formula	space group	case	theory	result
hexagonal Al₅C₃N(0001)/cubic lead sulfide (100) heterostructure	-	-	ML-r²SCAN+rVV10 with HSE06 band edges	valence band offset (film relative to the substrate) -0.36 eV
Sc₂CdGe₂	#127	-	ML-r²SCAN	formation energy per atom -0.66 eV per atom
Cs2SrPaSe4	P2/m	-	ML-r²SCAN	B_0 31.5 GPa
Sc5Bi3Te9Au2S4	P-1	neutral Te vacancy, Te-rich	ML-r²SCAN+rVV10	defect formation energy 1.05 eV